# Learned estimates of DFT results for known or invented materials (not calculations)

1. ZnHfN₂ (zinc hafnium nitride) in I4₁/amd: ML-r2SCAN+rVV10 estimated smallest direct gap 1.90 eV
2. zircon-type neodymium orthovanadate: ML-HSE06+D3 (remark: 4f levels left out) estimated smallest direct gap 4.66 eV
3. Sc₃O₄F in C2/c: ML-HSE06 estimated smallest direct gap 6.06 eV
4. Pr₃ErO₆ (praseodymium erbium oxide) in Ia3̄: ML-HSE06 (remark: 4f levels left out) estimated smallest direct gap 4.68 eV
5. Cd₂GeSe₄ in I4̄: ML-HSE06 estimated smallest direct gap 1.88 eV
6. ScMn2GaO8 in P-4: ML-r2SCAN+U estimated smallest direct gap 0.70 eV
7. Lu(OH)₂Br in P2₁/m: ML-r2SCAN+rVV10 estimated smallest direct gap 4.52 eV
8. MgAl2TeSeS2 in R3m: ML-r2SCAN+rVV10 estimated smallest direct gap 1.67 eV